ML-r²SCAN predicts that Hf6Al5Cu9Au3 [P4/mnc] has a mean imaginary dielectric constant ε₂ due to interband transitions at wavelengths of 800 to 2500 nm of 40.9.
ML-r²SCAN predicts that YNi6Si4 [P-6m2, no. 187] has a mean imaginary dielectric constant ε₂ due to interband transitions at wavelengths of 800 to 2500 nm of 32.4.
ML-r²SCAN gives Zr3AlO [Pm-3m, no. 221] a mean imaginary dielectric constant ε₂ due to interband transitions at wavelengths of 800 to 2500 nm of 31.5.
ML-r²SCAN predicts that V2Co10Ag3Rh12 [P4/mmm, no. 123] has a mean imaginary dielectric constant ε₂ due to interband transitions at wavelengths of 800 to 2500 nm of 62.8.
ML-r²SCAN gives NbCoRuRh [Pmmm, no. 47] a mean imaginary dielectric constant ε₂ due to interband transitions at wavelengths of 800 to 2500 nm of 47.7.
ML-r2SCAN+rVV10 gives Ba2AuMoGe [P21/m, no. 11] a mean imaginary dielectric constant ε₂ due to interband transitions at wavelengths of 800 to 2500 nm of 18.6.
ML-r²SCAN predicts that Sr2NiSn [R32, no. 155] has a mean imaginary dielectric constant ε₂ due to interband transitions at wavelengths of 800 to 2500 nm of 20.9.
ML-r²SCAN predicts that TiNbNiPd [P-3, no. 147] has a mean imaginary dielectric constant ε₂ due to interband transitions at wavelengths of 800 to 2500 nm of 54.5.
ML-r²SCAN predicts that Al2OP [C2/c] has a mean imaginary dielectric constant ε₂ due to interband transitions at wavelengths of 800 to 2500 nm of 5.3.
ML-r²SCAN gives Ca2HfTaN4 [P2/m, no. 10] a mean imaginary dielectric constant ε₂ due to interband transitions at wavelengths of 800 to 2500 nm of 0.6.
ML-r²SCAN gives Zr5ZnPb3 [P63/mcm] a mean imaginary dielectric constant ε₂ due to interband transitions at wavelengths of 800 to 2500 nm of 25.0.
ML-r²SCAN gives Li2In [Pnma] a mean imaginary dielectric constant ε₂ due to interband transitions at wavelengths of 800 to 2500 nm of 19.9.
ML-r²SCAN predicts that YRh2IrGa4 [R-3m, no. 166] has a mean imaginary dielectric constant ε₂ due to interband transitions at wavelengths of 800 to 2500 nm of 26.4.
ML-r²SCAN predicts that La2Ni4CuSc3 [P-4m2, no. 115] has a mean imaginary dielectric constant ε₂ due to interband transitions at wavelengths of 800 to 2500 nm of 38.9.
ML-r²SCAN gives La2Zn5Te3 [P-4m2, no. 115] a mean imaginary dielectric constant ε₂ due to interband transitions at wavelengths of 800 to 2500 nm of 24.3.
ML-r²SCAN predicts that ScTiCu4Al2 [I41/amd, no. 141] has a mean imaginary dielectric constant ε₂ due to interband transitions at wavelengths of 800 to 2500 nm of 24.9.
ML-r²SCAN predicts that V2Zr2Mo3 [R-3m, no. 166] has a mean imaginary dielectric constant ε₂ due to interband transitions at wavelengths of 800 to 2500 nm of 53.9.
ML-r²SCAN predicts that BaCu3Ge3P3Pd2 [P4/nmm, no. 129] has a mean imaginary dielectric constant ε₂ due to interband transitions at wavelengths of 800 to 2500 nm of 26.7.
ML-r²SCAN gives Y4Ir3Ag [P4/mmm, no. 123] a mean imaginary dielectric constant ε₂ due to interband transitions at wavelengths of 800 to 2500 nm of 38.5.
ML-r²SCAN predicts that Y2Pd2In3 [C2/m] has a mean imaginary dielectric constant ε₂ due to interband transitions at wavelengths of 800 to 2500 nm of 38.7.
ML-r²SCAN gives PdAu3Al2 [C2/m, no. 12] a mean imaginary dielectric constant ε₂ due to interband transitions at wavelengths of 800 to 2500 nm of 48.8.
ML-r²SCAN gives CaScZnSiNi2 [Amm2, no. 38] a mean imaginary dielectric constant ε₂ due to interband transitions at wavelengths of 800 to 2500 nm of 33.3.
ML-r2SCAN+rVV10 gives Zn7CdIn16Sb8 [P-3m1, no. 164] a mean imaginary dielectric constant ε₂ due to interband transitions at wavelengths of 800 to 2500 nm of 69.7.
ML-r²SCAN gives Sr6Y2Al9In4Ga3Ir16 [I4/mmm, no. 139] a mean imaginary dielectric constant ε₂ due to interband transitions at wavelengths of 800 to 2500 nm of 28.4.